Estimated by a model fitted to DFT

Formula & System & Theory & Binding energy E$_b$ (energy released on pairing) for In$_\text{Ga}^{×}$ + V$_\text{Ga}$′′′ → (In$_\text{Ga}$-V$_\text{Ga}$)′′′ [eV] \\
\hline
wurtzite GaN & defect pair of a Ga vacancy and In on the Ga site & ML-predicted HSE06 & 0.09 \\